Estimated by a model fitted to DFT

Ni3B(010)/NaHF2(01-12) by ML-predicted r2SCAN+rVV10 (remark: this method failed a lab check: work of separation) → work of separation 0.62 J/m²
YPt2(111)/Au(100) by ML-predicted r2SCAN+rVV10 → work of separation 3.32 J/m²
Ta2Se3(10-1)/LiZnP(110) by ML-predicted r2SCAN+rVV10 (remark: this method failed a lab check: work of separation) → work of separation 0.42 J/m²
TiTe2(0001)/PtSb(10-10) by ML-predicted r2SCAN+rVV10 → work of separation 0.39 J/m²
Ni3S2(21-31)/InAs(110) by ML-predicted r2SCAN+rVV10 (remark: this method failed a lab check: work of separation) → work of separation 0.58 J/m²
brookite-type TiO2(001) with a Zn(0001) overlayer by ML-predicted r2SCAN+rVV10 (remark: this method failed a lab check: a work of adhesion's change between two substrates) → work of separation 0.68 J/m²
ErAs(100)/MgAu(111) by ML-predicted r2SCAN+rVV10 → work of separation 1.38 J/m²
Ir(111) on TiO2-ended SrTiO3(001) (cubic perovskite structure) by ML-predicted r2SCAN+rVV10 (remark: this method failed a lab check: a work of adhesion's change between two substrates) → work of separation 1.5 J/m²
Im-3m Na(110) on Fm-3m Mg2Ge(110) by ML-predicted r2SCAN+rVV10 (remark: this method failed a lab check: work of separation) → work of separation 0.77 J/m²
TaSb2(10-1)/Ti2N(111) by ML-predicted r2SCAN+rVV10 → work of separation 2.7 J/m²
HfN(110) with a Sr(111) overlayer by ML-predicted r2SCAN+rVV10 (remark: this method has passed no lab check, and failed one on pairs that react) → work of separation 2.15 J/m²
P213 RuGe(100) on F-43m GaP(100) by ML-predicted r2SCAN+rVV10 → work of separation 2.33 J/m²